Values estimated by a neural network for possibly hypothetical materials:

Calculations on 1L-phosphorene in contact with TaN(100) with ML-r2SCAN+rVV10 yield an unrelaxed work of separation W_sep of 2.99 J/m^2.

Calculations on K4Rb14HfPd14Pt7S32 (P-1, triclinic) with ML-r2SCAN+rVV10 yield a mh of 6.3 m0.

With ML-r2SCAN+rVV10 with HSE06 band edges, we obtain for Pt(001) on top of PbWO4(101) an n-type barrier height of 2.62 eV.

With ML-HSE06, we obtain for Na2CdTeS (10-11) (P3m1, trigonal) (from the bulk band edges) an ionization potential (IP) of 4.51 eV.

With ML-r2SCAN+rVV10 with HSE06 band edges, we obtain for CuZn(110) on SrO(110) (rock salt structure) an n-type barrier height of 1.69 eV.

With ML-r2SCAN, we obtain for Al17ZnFe3Si3 (10-10) (P312, trigonal) an E_vac − EF of 4.24 eV.

With ML-r2SCAN with hybrid band edges, we obtain for amorphous La0.6Ta0.4O1.9 on GaN (remark: a learned potential made the glass; this method failed a lab check) a ΔEc (La0.6Ta0.4O1.9 relative to GaN) of 1.82 eV.

Calculations on Heusler Ni2TiAl (1 1 0) with an ML model of the study of adsorption in HSE06+D4 (starting from r2SCAN's structures) yield an OH adsorption energy (HSE06+D4) of -1.74 eV.